Estimates for ideal, clean interfaces

[surrogate r2SCAN+rVV10] Mo2B(001) on a ZrMo2(100) substrate: work of separation = 5.34 J m⁻²
[surrogate r2SCAN+rVV10] I4/mmm TaNi2(110) on Pnma SnS(100) (remark: this method failed a lab check: work of separation): work of separation = 1.87 J m⁻²
[surrogate r2SCAN+rVV10] Pm-3m FeRh(110) on Fm-3m Ag(111): work of separation = 2.63 J m⁻²
[surrogate r2SCAN+rVV10] SrSi6N8(100) on a RuSi(100) substrate: work of separation = 2.62 J m⁻²
[surrogate r2SCAN+rVV10] VIr3(111) on a MoP(0001) substrate: work of separation = 5.7 J m⁻²
[surrogate r2SCAN+rVV10] MnPd(001) on a ZrB2(11-20) substrate: work of separation = 3.97 J m⁻²
[surrogate r2SCAN+rVV10] Fm-3m KCl(110) on P42/mnm TiO2(110): work of separation = 0.6 J m⁻²
[surrogate r2SCAN+rVV10] Pa-3 PdAs2(100) on R-3m CuCrO2(1-102) (remark: this method failed a lab check: work of separation): work of separation = 1.26 J m⁻²
[surrogate r2SCAN+rVV10] ScAl3(111) on a BaZrO3(100) substrate (remark: this method failed a lab check: work of separation): work of separation = 1.22 J m⁻²
[surrogate r2SCAN+rVV10] P6/mmm YSi2(10-10) on Fm-3m Ir(110): work of separation = 5.02 J m⁻²
[surrogate r2SCAN+rVV10] Rb2TeCl6(100) on a Sr4As2O(001) substrate: work of separation = 0.28 J m⁻²
[surrogate r2SCAN+rVV10] Pnma YScO3(001) on P-4m2 Si3Ge(112) [diamond structure (110)]: work of separation = 1.82 J m⁻²